Estimates for ideal, clean interfaces

Calculations on CdF2 (110) with a Sn (100) overlayer with ML-predicted r2SCAN+rVV10 (remark: this method failed a lab check: a work of adhesion's change between two substrates) yield a work of separation of 0.7 J/m².
Calculations on FeRh (110) on top of TiB (001) with ML-predicted r2SCAN+rVV10 yield a work of separation of 4.45 J/m².
With ML-predicted r2SCAN+rVV10, we obtain for TaRu (101) on top of LaCrO3 (001) (remark: this method failed a lab check: work of separation) a work of separation of 3.57 J/m².
Calculations on TmAu (100) on top of LaRh2 (100) with ML-predicted r2SCAN+rVV10 yield a work of separation of 3.24 J/m².
Calculations on Fm-3m Al(110) on R-3 ZnPdF6(01-12) with ML-predicted r2SCAN+rVV10 (remark: this method failed a lab check: work of separation) yield a work of separation of 4.84 J/m².
With ML-predicted r2SCAN+rVV10, we obtain for Pd (110) on top of NdCuS2 (001) (remark: this method failed a lab check: work of separation) a work of separation of 2.21 J/m².
Calculations on ZnWO4 (111) on top of YTaO4 (11-1) with ML-predicted r2SCAN+rVV10 yield a work of separation of 1.23 J/m².
Calculations on R-3m Bi4Se3(0001) on P6/mmm ThNi2(0001) with ML-predicted r2SCAN+rVV10 yield a work of separation of 2.5 J/m².
Calculations on Fm-3m TaC(100) on Fm-3m Ag(100) with ML-predicted r2SCAN+rVV10 yield a work of separation of 1.74 J/m².
With ML-predicted r2SCAN+rVV10, we obtain for C2/m Ni3Sn4(001) on Cmcm ScGe2(010) a work of separation of 2.06 J/m².
With ML-predicted r2SCAN+rVV10, we obtain for I4/mmm NbGa3(101) on P63/mmc BaNiO3(10-10) (remark: this method failed a lab check: work of separation) a work of separation of 1.37 J/m².
Calculations on Li2S (111) on top of Sr4P2O (001) with ML-predicted r2SCAN+rVV10 yield a work of separation of 0.73 J/m².
With ML-predicted r2SCAN+rVV10, we obtain for Cr2AlC (0001) on top of tetragonal MoO2 (100) a work of separation of 3.59 J/m².
With ML-predicted r2SCAN+rVV10, we obtain for Ta2B (001) on top of V2B3 (010) a work of separation of 6.22 J/m².
Calculations on Si (110) on top of CaNb2O6 (100) with ML-predicted r2SCAN+rVV10 yield a work of separation of 0.48 J/m².
With ML-predicted r2SCAN+rVV10, we obtain for Pt (110) on top of LaLuO3 (001) (remark: this method failed a lab check: work of separation) a work of separation of 2.03 J/m².